At the ML-r²SCAN level, the a-SiO2/a-HfO2 heterostructure with a ternary oxide interlayer of 50 cation% Ag and 50 cation% Y at a cation sheet density of 10.9×10¹⁴ cm⁻² (remark: a learned potential made the glass; this method failed a lab check; the HfO2 is largely crystalline) shows a change in threshold voltage of -0.855 V. At the ML-r²SCAN level, the amorphous SiO2/HfO2 interface modified by an oxide layer of 75 at.% Ce and 25 at.% Ra on a cation basis (remark: a learned potential made the glass; this method failed a lab check; the HfO2 is largely crystalline) shows a change in threshold voltage of -0.630 V. According to ML-r²SCAN, the a-SiO2/a-HfO2 heterostructure with a ternary oxide interlayer of 50 cation% Dy and 50 cation% Sn at a cation sheet density of 3.6×10¹⁴ cm⁻² (remark: a learned potential made the glass; this method failed a lab check; the HfO2 is largely crystalline) has a change in threshold voltage of -0.201 V. According to ML-r²SCAN, the amorphous SiO2/HfO2 interface modified by an oxide layer of 50 at.% Ce and 50 at.% Ga on a cation basis (remark: a learned potential made the glass; this method failed a lab check; the HfO2 is largely crystalline) has a change in threshold voltage of -0.279 V. At the ML-r²SCAN level, amorphous SiO2/HfO2 with an oxide layer of 50% Nd and 50% Lu (remark: a learned potential made the glass; this method failed a lab check; the HfO2 is largely crystalline) shows a change in threshold voltage of -0.416 V. At the ML-r²SCAN level, the amorphous SiO2/HfO2 interface modified by an oxide layer of 75 at.% Li and 25 at.% Ba on a cation basis (remark: a learned potential made the glass; this method failed a lab check; the HfO2 is largely crystalline) shows a change in threshold voltage of -1.066 V. At the ML-r²SCAN level, the amorphous SiO2/HfO2 interface modified by an oxide layer of 75 at.% Ac and 25 at.% Sr on a cation basis (remark: a learned potential made the glass; this method failed a lab check; the HfO2 is largely crystalline) shows a change in threshold voltage of -0.756 V. At the ML-r²SCAN level, the amorphous SiO2/HfO2 interface modified by an oxide layer of 75 at.% Nd and 25 at.% Al on a cation basis (remark: a learned potential made the glass; this method failed a lab check; the HfO2 is largely crystalline) shows a change in threshold voltage of -0.455 V. At the ML-r²SCAN level, the amorphous SiO2/HfO2 interface modified by an oxide layer of 50 at.% C and 50 at.% La on a cation basis (remark: a learned potential made the glass; this method failed a lab check; the HfO2 is largely crystalline) shows a change in threshold voltage of -0.609 V. According to ML-r²SCAN, the amorphous SiO2/HfO2 interface modified by an oxide layer of 50 at.% Cs and 50 at.% Na on a cation basis (remark: a learned potential made the glass; this method failed a lab check; the HfO2 is largely crystalline) has a change in threshold voltage of -2.055 V. At the ML-r²SCAN level, the amorphous SiO2/HfO2 interface modified by an oxide layer of 75 at.% Ba and 25 at.% B on a cation basis (remark: a learned potential made the glass; this method failed a lab check; the HfO2 is largely crystalline) shows a change in threshold voltage of -1.221 V. At the ML-r²SCAN level, amorphous SiO2/HfO2 with an oxide layer of 75% Ac and 25% Dy (remark: a learned potential made the glass; this method failed a lab check; the HfO2 is largely crystalline) shows a change in threshold voltage of -0.549 V. According to ML-r²SCAN, amorphous SiO2/HfO2 with an oxide layer of 75% Ho and 25% V (remark: a learned potential made the glass; this method failed a lab check; the HfO2 is largely crystalline) has a change in threshold voltage of -0.262 V. According to ML-r²SCAN, amorphous SiO2/HfO2 with an oxide layer of 50% Sm and 50% P (remark: a learned potential made the glass; this method failed a lab check; the HfO2 is largely crystalline) has a change in threshold voltage of -0.388 V. According to ML-r²SCAN, the amorphous SiO2/HfO2 interface modified by an oxide layer of 50 at.% Mo and 50 at.% Mg on a cation basis (remark: a learned potential made the glass; this method failed a lab check; the HfO2 is largely crystalline) has a change in threshold voltage of -0.240 V. According to ML-r²SCAN, amorphous SiO2/HfO2 with an oxide layer of 50% Mo and 50% W (remark: a learned potential made the glass; this method failed a lab check; the HfO2 is largely crystalline) has a change in threshold voltage of -0.217 V.